Machine-learning estimates, not calculations

formula & functional & remark & work of separation [J/m²] \\
\hline
cuprite Cu₂O(111) covered by orthorhombic MoP₂(010) & ML-r2SCAN+rVV10 & this method failed a lab check: work of separation & 1.67 \\
Cu(111)/InTaO₄(010) (wolframite structure) stack & ML-r2SCAN+rVV10 & this method failed a lab check: a work of adhesion's change between two substrates & 1.38 \\
CuPd(110)/CaWO₄(112) (scheelite structure) stack & ML-r2SCAN+rVV10 & this method failed a lab check: a work of adhesion's change between two substrates & 0.79 \\
fcc Cu(111) covered by monoclinic Ti₈Se₃(20-1) & ML-r2SCAN+rVV10 & - & 3.56 \\
orthorhombic InPO₄(112) covered by hexagonal Mg(0001) & ML-r2SCAN+rVV10 & this method failed a lab check: work of separation & 1.74 \\
orthorhombic KO(010) covered by pyrite-type RuTe₂(100) & ML-r2SCAN+rVV10 & - & 0.44 \\
Ir(001)/PtSi(111) (MnP structure) stack & ML-r2SCAN+rVV10 & this method has passed no lab check, and failed one on pairs that react & 4.23 \\
P6/mmm NbAu2(10-11) on I-43d Cu15Si4(110) & ML-r2SCAN+rVV10 & - & 3.12 \\
bcc Ra(100) covered by trigonal Sc₂C(01-11) & ML-r2SCAN+rVV10 & - & 0.82 \\
rhombohedral RbHoS₂(0001) covered by fcc Cu(100) & ML-r2SCAN+rVV10 & this method failed a lab check: work of separation & 0.32 \\
orthorhombic Cu₂GeTe₃(121) covered by D022 NbGa₃(101) & ML-r2SCAN+rVV10 & - & 1.94 \\
half-Heusler HoAuSn(110) covered by cubic RbF(100) & ML-r2SCAN+rVV10 & - & 0.67 \\
orthorhombic Pd₂B(101) covered by tetragonal PdHg(101) & ML-r2SCAN+rVV10 & - & 2.47 \\
tetragonal TiAl₃(101) covered by cubic Cu₃Au(100) & ML-r2SCAN+rVV10 & - & 3.47 \\
Ce(001)/Sr-terminated SrVO₃(001) (cubic perovskite structure) stack & ML-r2SCAN+rVV10 & this method has passed no lab check, and failed one on pairs that react & 1.68 \\
orthorhombic TlAgTe(101) covered by monoclinic CuAl(10-1) & ML-r2SCAN+rVV10 & this method failed a lab check: work of separation & 1.2 \\
Ba(110)/HfSiO₄(101) (zircon structure) stack & ML-r2SCAN+rVV10 & this method failed a lab check: a work of adhesion's change between two substrates & 1.39 \\
tetragonal Ta₂B(001) covered by tetragonal HfSiS(001) & ML-r2SCAN+rVV10 & - & 2.98 \\
Pm-3m Cu3Au(100) on Fm-3m ScSe(100) & ML-r2SCAN+rVV10 & - & 1.64 \\
P63/mmc Mg(10-10) on Pmc21 InGaN2(100) [wurtzite (11-20)] & ML-r2SCAN+rVV10 & this method failed a lab check: work of separation & 2.08 \\
Cmce Ga(100) on P63/mmc Hf3Al3C5(0001) & ML-r2SCAN+rVV10 & - & 2.24 \\
P41212 Ti5Si4(001) on Pm-3m ScRh3(110) & ML-r2SCAN+rVV10 & - & 5.13 \\
tetragonal ZrAl₃(101) covered by tetragonal FeNi(001) & ML-r2SCAN+rVV10 & - & 3.42 \\
rhombohedral RbLuO₂(0001) covered by cubic Mo₃Ga(111) & ML-r2SCAN+rVV10 & this method failed a lab check: work of separation & 0.52 \\